Surrogate-model predictions

Formula  Space group  Case  Functional  Result
monoclinic hafnium dioxide  -  Al_Hf–Fe_i complex  estimated HSE06  E_b for Al_Hf⁻¹ + Fe_i⁺¹ → (Al_Hf-Fe_i)⁰ (> 0 is attractive) 1.05 eV
alpha-Al2O3  R-3c  Fe on Al's site next to a vacancy of Al  ML-HSE06  E_b for Fe_Al⁰ + V_Al⁻¹ → (Fe_Al-V_Al)⁻¹ (> 0 is attractive) 1.25 eV
InGaZnO4 (indium gallium zinc oxide)  P2/m  Sr_In–K_i complex, an ordered alloy  ML-predicted HSE06  E_b for Sr_In⁻¹ + K_i⁺¹ → (Sr_In-K_i)⁰ (> 0 is attractive) 0.49 eV
monoclinic zirconium oxide  -  In_Zr–Y_Zr complex  surrogate HSE06  E_b for In_Zr⁰ + Y_Zr⁰ → (In_Zr-Y_Zr)⁰ (> 0 is attractive) 1.16 eV
w-aluminium nitride  -  Ga_Al–In_Al complex  ML-estimated HSE06  E_b for neutral pair from neutral constituents (> 0 is attractive) -0.01 eV
wurtzite GaN  P63mc  Mo on Ga's site next to S on N's site  ML-predicted HSE06  E_b for Mo_Ga⁺¹ + S_N⁺¹ → (Mo_Ga-S_N)⁺² (> 0 is attractive) -0.34 eV
3C-SiC  F-43m  Ge on C's site next to Te on Si's site  ML-predicted HSE06  E_b for neutral pair from neutral constituents (> 0 is attractive) 0.09 eV
zinc-blende gallium(III) arsenide  F-43m  V_Ga–Fe_i complex  ML-HSE06  E_b for E_F at the CBM (> 0 is attractive) 1.09 eV
elemental silicon-I  -  Mg_Si–N_Si complex  ML-HSE06  E_b for Mg_Si⁻¹ + N_Si⁺¹ → (Mg_Si-N_Si)⁰ (> 0 is attractive) 2.34 eV
hexagonal lanthanum(III) oxide  P-3m1  Ni_La–Ti_La complex  estimated HSE06  E_b for E_F at midgap (> 0 is attractive) 0.43 eV
ordered Hf0.5Zr0.5O2  Pc  Ga_Zr–Co_i complex, an ordered alloy  surrogate HSE06  E_b for E_F at the CBM (> 0 is attractive) 0.31 eV
cubic indium sesquioxide  -  H_i–Ni_i complex  surrogate HSE06  E_b for H_i⁺¹ + Ni_i⁺¹ → (H_i-Ni_i)⁺² (> 0 is attractive) -0.29 eV
h-BN  P63/mmc  Se on N's site next to interstitial Na  ML-HSE06  E_b for E_F at the VBM (> 0 is attractive) -1.05 eV
low quartz (silicon dioxide)  -  F_i–O_i complex  estimated HSE06  E_b for F_i⁰ + O_i⁺¹ → (F_i-O_i)⁺¹ (> 0 is attractive) 1.4 eV
CuAu-I ordered InGaAs2  P-4m2  C on As's site next to Sr on Ga's site, an ordered alloy  ML-estimated HSE06  E_b for E_F at the CBM (> 0 is attractive) 0.06 eV
diamond-cubic Ge  Fd-3m  S on Ge's site next to interstitial Be  estimated HSE06  E_b for neutral pair from neutral constituents (> 0 is attractive) 1.43 eV